Machine-learning estimates, not calculations

surrogate r²SCAN+rVV10 run on monoclinic TaAs2(20-1)/trigonal ZrS2(0001) (remark: this method failed a lab check: work of separation) finished: work of separation = 0.4 J/m²
surrogate r²SCAN+rVV10 run on cubic YNi2(100)/hexagonal Ti(0001) finished: work of separation = 3.9 J/m²